Estimates, from a fitted model

For each compound: ML-estimated E_g [electronvolts]; ML-estimated enthalpy of formation from the elements [eV/atom]; ML-estimated average volume per atom [Å³ per atom]; ML-estimated Young modulus [GPa]; ML-estimated shear modulus μ [GPa]
LaN5Si2.92C0.08 is 4.7 -1.45 11.96 242 96
Li₁₄PrSb₂ClO₁₃ is 4.9 -2.25 10.52 119 49.0
Ce$_{0.25}$Pr$_{0.75}$HBr$_{2}$ is 2.6 -1.80 24.9 41.7 16.0
LaPS is 1.2 -1.83 23.0 101 41.6
CuGa0.61Cr0.39S2 is 1.7 -0.71 18.24 88 33.7
In$_{2}$La$_{0.24}$Bi$_{2.76}$Se$_{7}$I is 1.3 -0.52 28.6 40.0 15.8
AlSiSe$_{0.75}$O$_{2.25}$ is 4.7 -2.54 16.04 95 37.6
B$_{4}$H$_{19}$Cs$_{19}$Hg$_{7}$N$_{4}$Se$_{19}$ is 2.2 -0.70 26.4 18.8 7.3
sodium barium hydride (NaBaH$_{3}$) is 3.9 -0.51 16.19 51 21.9
ScPd0.92Pt0.08Sb is 0.24 -1.13 20.7 127 48.1
thulium manganese oxide (TmMn$_{2}$O$_{5}$) is 1.4 -2.68 10.75 220 90
ZnO$_{0.06}$S$_{0.94}$ is 3.4 -1.06 19.35 89 33.0
silver copper selenide (Ag$_{1.9}$Cu$_{0.1}$Se) is 0.48 -0.14 20.3 35.0 13.0
copper tin oxide (Cu$_{0.02}$Sn$_{0.98}$O) is 1.2 -1.46 18.13 64 26.8
Cs$_{2}$Na$_{0.95}$K$_{0.05}$FeI$_{6}$ is 1.8 -1.20 42.0 14.6 5.6
YTaTe2O8 is 3.7 -2.33 14.01 116 48.9
Ca4CN3.97Br0.03 is 2.6 -0.97 15.75 79 31.8
BaSbSe3 is 1.4 -1.11 30.2 38.1 15.0
CrP$_{0.8}$As$_{0.2}$Se$_{3}$ is 1.0 -0.43 22.4 51 20.3
Rb$_{6}$Nb$_{2}$Cr$_{6}$Au$_{2}$O$_{29}$ is 1.8 -1.89 17.08 36.3 14.4
P$_{0.04}$Ge$_{0.96}$ (Fd$\bar{3}$m, No. 227) is 0.68 -0.01 22.8 106 44.6
LaRbGeSO is 1.6 -2.00 25.1 64 25.7
sodium thallium gallium sulfide (Na$_{0.04}$Tl$_{0.96}$GaS$_{2}$) is 2.7 -0.72 24.2 40.7 16.1
RbTa$_{2.7}$Te$_{2}$P$_{0.3}$O$_{12}$ is 3.9 -2.33 15.10 110 42.8